ML-r²SCAN gives Y3IrIn3Ge2 (space group P-62m, hexagonal) a plasma energy ħω_p of 2.75 eV.

ML-r²SCAN predicts that Ra3LaPd4 (space group P2_1/m, monoclinic) has a formation energy of -0.58 eV per atom.

ML-r²SCAN gives Hf55W16B16Si13 amorphous alloy (remark: a learned potential made the glass) a ρ of 13.02 g/cm^3.

ML-r²SCAN gives C23H19N3S2 (space group C2) (remark: without LO-TO splitting) an ω_max(Γ) of 3205 cm^-1.

ML-HSE predicts that La4PNS2 (space group P2/m, monoclinic) has a predicted bandgap energy of 0.00 eV.

ML-r²SCAN+rVV10 with HSE06 band edges predicts that monolayer ZrS3 on Al(100) (remark: this method failed a lab check) has a φ_Bn of 0.11 eV.

ML-r²SCAN+rVV10 gives a-B63N37 (2.305 g/cc) (remark: a learned potential made the glass) a modulus of elasticity of 245 GPa.

ML-r²SCAN+rVV10 with HSE06 band edges gives the Mg_{Ga} defect in ZnGaSbTe (space group R3m, rhombohedral) (optimal growth conditions for forming the defect) (remark: further charges may be stable) a formation energy with the Fermi level at midgap of 0.57 eV.